Surrogate-model predictions

## CsCl-type LiTl(111) on tetragonal Ba2ZrO4(001)
ML-estimated r²SCAN+rVV10 results
remark: this method failed a lab check: work of separation
work of separation: 1.14 J/m²